Estimated by a model fitted to DFT

Task: estimate the estimated r2SCAN+rVV10 result for P63/mmc TaS2(0001) on Fm-3m NaCl(100) (remark: this method failed a lab check: work of separation).
Answer: separation work 0.3 J/m2

Task: estimate the estimated r2SCAN+rVV10 result for a film of Ir₃Si(001) on NdRhO₃(100) (remark: this method failed a lab check: work of separation).
Answer: separation work 3.1 J/m2

Task: estimate the estimated r2SCAN+rVV10 result for I41/amd YSi2(101) on I4/mmm Pt2Si(100).
Answer: separation work 2.9 J/m2

Task: estimate the estimated r2SCAN+rVV10 result for Cmcm TlI(010) on I-42d CuGaSe2(101).
Answer: separation work 0.4 J/m2

Task: estimate the estimated r2SCAN+rVV10 result for a film of SrRuO₃(010) on YGe(111).
Answer: separation work 3.7 J/m2

Q: What does estimated r2SCAN+rVV10 give for Ru(0001) deposited on Sc-terminated aluminium diboride-type ScB₂(0001) (remark: this method has passed no lab check, and failed one on pairs that react)?
A: The ideal work of separation (W_sep) is 4.6 J/m2.

Q: What does estimated r2SCAN+rVV10 give for a film of Al(111) on PdCoO₂(011̄5)?
A: The separation work is 3.9 J/m2.

Q: What does estimated r2SCAN+rVV10 give for a film of YP(100) on Ti(0001)?
A: The separation work is 2.5 J/m2.

Task: estimate the estimated r2SCAN+rVV10 result for a film of Ta₂AlC(0001) on CaMoO₄(101) (remark: this method failed a lab check: work of separation).
Answer: separation work 1.7 J/m2

Q: What does estimated r2SCAN+rVV10 give for P63/mmc Zr2InN(0001) on I41/amd YSi2(103)?
A: The separation work is 3.3 J/m2.

Task: estimate the estimated r2SCAN+rVV10 result for Fm-3m TbAs(100) on Immm V3B4(110).
Answer: separation work 2.2 J/m2

Task: estimate the estimated r2SCAN+rVV10 result for a film of TiSi₂(010) [Fddd] on YSe(100).
Answer: separation work 1.5 J/m2